ML-r²SCAN+rVV10 predicts that Bi(0001) on Ca-ended CaSnO3(010) (orthorhombic perovskite structure) (remark: this method failed a lab check) has a work of interfacial separation per unit area of 0.4 J/m².

ML-r²SCAN+rVV10 predicts that trigonal HfS$_2$(0001)/wurtzite-derived Mg$_2$PN$_3$(100) (remark: this method failed a lab check) has an interface separation energy of 0.5 J/m².

ML-r²SCAN+U predicts that K$_{14}$Mn$_2$O$_9$ in P$\bar{3}$ has an electron effective mass m* of 0.5 m_0.

ML-DFT (r2SCAN) predicts that a-SiO$_2$/a-HfO$_2$ (oxide layer: 50% Mo + 50% Gd, 3.6×10¹⁴ cations/cm²) (remark: a learned potential made the glass; this method failed a lab check; the HfO2 is largely crystalline) has a V$_{th}$ shift of -0.27 V.

ML-r²SCAN+rVV10 gives melt-quenched amorphous Hf$_{0.63}$H$_{0.37}$ (2.072 g/cc) (remark: a learned potential made the glass) a ΔE$_f$ of -0.3 eV per atom.

ML-HSE06 with spin–orbit coupling gives In0.8125Ga0.1875As0.8125Sb0.1875/In0.5625Al0.4375As on InP(001) (remark: this method failed a lab check) a conduction band offset ΔE$_c$ (positive if lower in the first layer) of 0.5 eV.

ML-r²SCAN+rVV10 gives a (001)-oriented Nb$_3$W$_2$Zn$_3$C surface in C2/m a surface energy of 2.3 J/m².

ML-r²SCAN with HSE06 band edges predicts that AuSb$_2$ on 3C-SiC(100) (remark: this method failed a lab check) has a Schottky barrier Φ$_n$ of 0.4 eV.